Approximate values: calculated results with some random noise added.

With the approximate r2SCAN functional, the ideal work of separation with unrelaxed surfaces for crystalline Ru3Mo in contact with amorphous Al2O3, with 2 interfacial O atoms per nm² (remark: a learned potential made the glass) works out to 1.1 J/m^2.
With exchange and correlation described by approximate r2SCAN, the ideal work of separation with unrelaxed surfaces for CuTi in contact with amorphous SiO2 (remark: a learned potential made the glass) is about 1.73 J/m^2.
Based on approximate r2SCAN+rVV10, the work of separation without relaxation for monolayer SnS on WSi2(110) is estimated at about 0.9 J/m^2.
If you need the work of separation without relaxation for ML phosphorene in contact with PdBi2, approximate r2SCAN+rVV10 gives about 0.10 J/m^2.
With approximate r2SCAN, the ideal work of separation with unrelaxed surfaces for RuTi in contact with amorphous HfO2 (remark: a learned potential made the glass) is about 2.8 J/m^2.
For the work of separation without relaxation for monolayer PdSe2 on WSi2(110) (remark: the sheet didn't stay whole), the approximate r2SCAN+rVV10 value is about 2.53 J/m^2.
As for ML MoSSe (S side down) in contact with NiSi2(110), the work of separation without relaxation with approximate r2SCAN+rVV10 comes out at about 0.64 J/m^2.
Within the approximate r2SCAN approximation, the ideal work of separation with unrelaxed surfaces for HfTi in contact with amorphous Al2O3 (remark: a learned potential made the glass) takes the value about 4.08 J/m^2.
In the case of crystalline HfMoC2 in contact with amorphous HfSiO4, with 2 interfacial O atoms per nm² (remark: a learned potential made the glass), the ideal work of separation with unrelaxed surfaces from approximate r2SCAN is about 2.48 J/m^2.
